ML estimates for known or invented materials (not simulated directly).

V3Au2C (P4132); ML-r²SCAN; average speed of sound: 3.13 km/s
In₂IrY₈ (C2/m, #12); ML-r²SCAN; average speed of sound: 2.27 km/s